Estimates, from a fitted model

compound | ML-estimated incompressibility [GPa]
RbRh4Sb12 is 90
Tm0.96Te0.95Se0.05 is 66
MoZr2 [P6/mmm] is 130
FeHO4Si is 110
Bi2O4Zn [Fd-3m] is 65
Co2GaO is 170
MgS4Sb2 is 28
AsBrF6O2 is 12